La3BiO6 in Ia-3, Mg on La's site, in the growth that favours it most | ML-r2SCAN with HSE06 band edges (remark: further charges may be stable) | defect formation energy with E_F halfway between the VBM and CBM 0.79 eV
rhombohedral BaSiF6 in No. 166, gallium on the silicon site, at the allowed chemical potentials that minimize its formation energy | ML-r2SCAN with HSE06 band edges (remark: further charges may be stable) | defect formation energy with E_F halfway between the VBM and CBM -1.45 eV
rhombohedral ZnAlPTe in No. 160, missing aluminum atom, at the allowed chemical potentials that minimize its formation energy | ML-r2SCAN+rVV10 with HSE06 band edges (remark: further charges may be stable) | defect formation energy with E_F halfway between the VBM and CBM 2.45 eV
tetragonal Zn2MoS4 in No. 111, missing sulfur atom, at the allowed chemical potentials that minimize its formation energy | ML-r2SCAN+rVV10 with HSE06 band edges (remark: further charges may be stable) | defect formation energy with E_F halfway between the VBM and CBM 2.22 eV
tetragonal TaBO4 in No. 88, interstitial hydrogen atom | an ML model of the study of a defect (r2SCAN, against HSE06's band edges) (remark: further charges may be stable) | defect formation energy at mid-gap under the most favorable growth conditions 1.20 eV
monoclinic Ba6TeS5 in No. 12, missing barium atom, at the allowed chemical potentials that minimize its formation energy | ML-r2SCAN+rVV10 with HSE06 band edges (remark: further charges may be stable) | defect formation energy with E_F halfway between the VBM and CBM 1.52 eV
monoclinic Pb2TaO2(BO3)2Cl in No. 4, fluorine on the oxygen site, at the allowed chemical potentials that minimize its formation energy | ML-r2SCAN with HSE06 band edges (remark: further charges may be stable) | defect formation energy with E_F halfway between the VBM and CBM -0.05 eV
hexagonal InSe in No. 194, tin on the indium site | an ML model of the study of a defect (r2SCAN+rVV10, against HSE06's band edges) (remark: further charges may be stable) | defect formation energy at mid-gap under the most favorable growth conditions 0.51 eV
InAlTe3 in Cc, Sn on In's site, in the growth that favours it most | ML-r2SCAN+rVV10 with HSE06 band edges (remark: further charges may be stable) | defect formation energy with E_F halfway between the VBM and CBM 0.74 eV
Tl2SrTe2 in P-3m1, interstitial Tl, in the growth that favours it most | ML-r2SCAN with HSE06 band edges (remark: further charges may be stable) | defect formation energy with E_F halfway between the VBM and CBM 1.28 eV
YInO3 in P63cm, Zr on Y's site, in the growth that favours it most | ML-r2SCAN with HSE06 band edges (remark: further charges may be stable) | defect formation energy with E_F halfway between the VBM and CBM -0.75 eV
orthorhombic K2ThTi2O7 in No. 69, titanium-on-thorium antisite defect, at the allowed chemical potentials that minimize its formation energy | ML-r2SCAN with HSE06 band edges (remark: further charges may be stable) | defect formation energy with E_F halfway between the VBM and CBM 1.56 eV
cubic ordered Mg0.75Hg0.25S in No. 215, oxygen on the sulfur site | an ML model of the study of a defect (r2SCAN, against HSE06's band edges) (remark: further charges may be stable) | defect formation energy at mid-gap under the most favorable growth conditions 1.43 eV
Mg2GeO4 in Pnma, S on O's site, in the growth that favours it most | ML-r2SCAN with HSE06 band edges (remark: further charges may be stable) | defect formation energy with E_F halfway between the VBM and CBM 1.88 eV
monoclinic NdCuS2 in No. 14, interstitial hydrogen atom, at the allowed chemical potentials that minimize its formation energy | ML-r2SCAN+rVV10 with HSE06 band edges (remark: further charges may be stable) | defect formation energy with E_F halfway between the VBM and CBM 1.74 eV
Ta2O5 in C2/c, Mo on Ta's site, in the growth that favours it most | ML-r2SCAN with HSE06 band edges (remark: further charges may be stable) | defect formation energy with E_F halfway between the VBM and CBM -0.04 eV
hexagonal Ba4Al6O13 in No. 186, missing barium atom, at the allowed chemical potentials that minimize its formation energy | ML-r2SCAN with HSE06 band edges (remark: further charges may be stable) | defect formation energy with E_F halfway between the VBM and CBM 1.65 eV
tetragonal CdIn2SiAs4 in No. 121, magnesium on the indium site | an ML model of the study of a defect (r2SCAN+rVV10, against HSE06's band edges) (remark: further charges may be stable) | defect formation energy at mid-gap under the most favorable growth conditions 0.40 eV
tetragonal Cd2GeO4 in No. 122, interstitial arsenic atom | an ML model of the study of a defect (r2SCAN, against HSE06's band edges) (remark: further charges may be stable) | defect formation energy at mid-gap under the most favorable growth conditions 0.67 eV
Ca3GeO5 in C2, interstitial Ca, in the growth that favours it most | ML-r2SCAN with HSE06 band edges (remark: further charges may be stable) | defect formation energy with E_F halfway between the VBM and CBM 3.03 eV
monoclinic CsAcTiS4 in No. 11, interstitial carbon atom, at the allowed chemical potentials that minimize its formation energy | ML-r2SCAN+rVV10 with HSE06 band edges (remark: further charges may be stable) | defect formation energy with E_F halfway between the VBM and CBM 3.70 eV
orthorhombic ordered Sn0.25Ge0.75O2 in No. 71, gallium on the tin site | an ML model of the study of a defect (r2SCAN, against HSE06's band edges, with one trapped carrier's self-interaction removed) (remark: further charges may be stable) | defect formation energy at mid-gap under the most favorable growth conditions 0.35 eV
rhombohedral Sc3InO6 in No. 148, missing indium atom, at the allowed chemical potentials that minimize its formation energy | ML-r2SCAN with HSE06 band edges (remark: further charges may be stable) | defect formation energy with E_F halfway between the VBM and CBM 2.20 eV
ZnIr2S4 in Pnma, interstitial H | an ML model of the study of a defect (r2SCAN, against HSE06's band edges) (remark: further charges may be stable) | defect formation energy at mid-gap under the most favorable growth conditions 1.80 eV